ML estimates for real and hypothetical materials (not calculations).

compound & symmetry & theory & remark & estimated band gap [eV] \\
\hline
CuHg$_{2}$GaS$_{4}$ & I$\bar{4}$2m & an ML model of an optimally tuned hybrid with spin-orbit coupling & - & 1.0 \\
AgInSnS$_{4}$ & P4$_{1}$22 & ML-G0W0 with spin-orbit coupling & - & 1.6 \\
Mn$_{3}$SrBr$_{8}$ & R$\bar{3}$m & ML-HSE06 hybrid DFT & - & 4.5 \\
Zr$_{3}$MoN$_{6}$ & Pnma & ML-GW (G₀W₀@r²SCAN) & - & 1.9 \\
K3Rb2CeF9 & Pmm2 & ML-HSE06 hybrid DFT & - & 4.7 \\
Pd$_{5}$Au$_{2}$Ga & I4/mmm & ML-HSE06 hybrid DFT & - & 0.0 \\
Zn$_{3}$Zr$_{6}$O$_{12}$N$_{2}$ & R$\bar{3}$ & ML-HSE06 hybrid DFT & - & 4.3 \\
SrSe2O5 & C2/c & ML-G0W0 with spin-orbit coupling & - & 6.0 \\
Na$_{16}$In$_{4}$SiSe$_{12}$ & I23 & ML-HSE06 hybrid DFT & - & 2.1 \\
VSrSbO$_{6}$ & P4$_{2}$nm & ML-HSE06 hybrid DFT & - & 2.5 \\
Ba$_{3}$ScBi$_{2}$O$_{9}$ & P$\bar{3}$m1 & ML-HSE06 hybrid DFT & - & 0.0 \\
MgCd$_{7}$Te$_{8}$ & F$\bar{4}$3m & ML-HSE06 hybrid DFT & - & 1.7 \\
Al$_{3}$Cd$_{4}$In$_{3}$Sb$_{12}$Se & R3m & ML-HSE06 hybrid DFT & - & 0.8 \\
CuTeCl$_{5}$ & C2/c & ML-HSE06 hybrid DFT & - & 1.9 \\
ZnCd$_{12}$Ni$_{3}$Te$_{16}$ & P2$_{1}$2$_{1}$2$_{1}$ & ML-HSE06 hybrid DFT & - & 1.2 \\
Sr$_{3}$Nb$_{2}$O$_{7}$ & I4/mmm & ML-HSE06 hybrid DFT & - & 0.0 \\
Ca3FeCl8 & R-3m & ML-HSE06 hybrid DFT & - & 4.0 \\
CdGaO(BO3) & Ccc2 & ML-HSE06 hybrid DFT & - & 4.3 \\
InCo$_{2}$Se$_{3}$ & Pbcm & ML-HSE06 hybrid DFT & - & 1.2 \\
Sc3RhZn2Sn3 & P2/m & ML-HSE06 hybrid DFT & - & 0.0 \\
Ca$_{3}$GeTe$_{4}$ & R$\bar{3}$m & ML-HSE06 hybrid DFT & - & 2.1 \\
Nb5Te8 & C2/m & ML-HSE06 hybrid DFT & - & 0.0 \\
K$_{3}$GeF$_{7}$ & P4/mbm & ML-GW (G₀W₀@r²SCAN) & - & 10.1 \\
Ca4Sn4W4S3O21 & P-31c & ML-HSE06 hybrid DFT & - & 3.2 \\
SmNb$_{2}$N$_{4}$ & Pnma & ML-HSE06 hybrid DFT & 4f levels left out & 0.0 \\
Na9Y2Mg6Pa3Te21 & C2/m & ML-HSE06 hybrid DFT & - & 1.9 \\
K2NaCu3IBr2Cl3 & P-1 & ML-HSE06 hybrid DFT & - & 3.3 \\
Rb2(SH)I & P21/m & ML-HSE06 hybrid DFT & - & 4.5 \\
K$_{2}$MgSnS$_{4}$ & Pmn2$_{1}$ & ML-HSE06 hybrid DFT & - & 3.4 \\
BiMg$_{2}$GaO$_{6}$ & R3 & ML-G0W0 with spin-orbit coupling & - & 3.2 \\
Sr$_{3}$RaB$_{8}$O$_{16}$ & P2 & ML-HSE06 hybrid DFT & - & 6.5 \\
AlCe$_{5}$N$_{6}$ & C2/m & ML-HSE06 hybrid DFT & - & 0.0 \\